ML-HSE gives S on F's site in Ba3HfF10 (space group Cmcm) (remark: further charges may be stable) an ε(+1/0) − E_v of 3.72 eV.
ML-r²SCAN predicts that the (112) surface of ZrNi2Ge2 (space group I4/mmm) has a work function φ of 4.61 eV.
ML-HSE gives BaSrCu6S7 (space group P-62c) an estimated electronic band gap of 0.00 eV.
ML-r²SCAN gives the Ir3Ca/a-ZrO2 interface (remark: a learned potential made the glass; this method failed a lab check) an effective work function of 3.83 eV.
ML-r²SCAN gives the orthorhombic CsBaVO4(102) surface (space group Pnma) an E_vac − E_VBM of 5.18 eV.
ML-r²SCAN predicts that the (100) surface plane of cubic SnSe (stannous selenide) (space group P213) has an E_vac − E_VBM of 4.93 eV.
ML-r²SCAN+rVV10 gives the (111) surface of La2YInN (space group P4/mmm) a surface energy of 1.27 J m-2.
ML-r²SCAN+U gives the triclinic YSc3(BO3)4(010) surface (space group P-1) (from the bulk band edges) an E_vac − E_VBM of 7.37 eV.